Rough figures, taken from calculations and perturbed at random.

Turning to a PtSeS/ZrS₂ van der Waals heterostructure, the approximate r2SCAN+rVV10 with HSE06 band edges conduction-band edge of the top layer above that of the bottom layer amounts to about 0.1 eV.
The activation energy of diffusion for Rh-vacancy-assisted migration of Rh-site Ga in rhodium (Rh), according to approximate r2SCAN, is 3.39 eV.
For reference, the approximate HSE06 partitioning energy (bulk Ge minus bulk Si) for Zn in place of Ge or Si at the interface of Ge on Si(111) (1.95×10¹⁴ per cm²) is -0.99 eV.
We report the approximate r2SCAN three-dimensional migration energy for In-vacancy-assisted migration of In-site Si in indium phosphide (InP) (charge state -2) as 3.6 eV.
Estimated binding energy Eb for neutral pair from neutral constituents (positive means attraction) for the Va(Ge)-Sb(Ge) complex in germanium (Ge) (approximate HSE06): about 1.2 eV.
Using approximate PBE0, we find that the (3+/4+) transition level above the valence band for the Va(O)-Va(O) complex in C-type yttrium oxide is 3.04 eV.
With the approximate HSE06 functional, the partitioning energy (bulk Si minus bulk Si₀.₇₅Ge₀.₂₅) for Cu as an interstitial at the interface of Si on Si0.75Ge0.25(001) (1.66×10¹⁴ per cm²) (remark: the alloy is an ordered stand-in) works out to about 0.0 eV.
Using approximate r2SCAN, we find that the solute-vacancy binding energy (positive = attractive) for vanadium migration by the vacancy mechanism in W (Im-3m, bcc, on W's site, paired with a vacancy of W) is about 0.0 eV.
If you need the binding energy Eb for EF = Ev + Eg/2 (positive means attraction) for P on C's site next to a vacancy of Si in 4H-SiC (P63mc) (remark: P_C–v_Si(0) can rearrange into a lower defect; P_C–v_Si can rearrange into a lower defect; v_Si can rearrange into a lower defect), approximate HSE06 gives 2.5 eV.
